Properties predicted by machine learning for known or invented materials:

Al0.6875In0.3125P/AlSb0.875As0.125 interface, pseudomorphic on In0.125Al0.875Sb(110) / ML-HSE06 with spin–orbit coupling (remark: this method failed a lab check) / conduction band lineup (AlAs0.125Sb0.875 measured from In0.3125Al0.6875P) 1.05 eV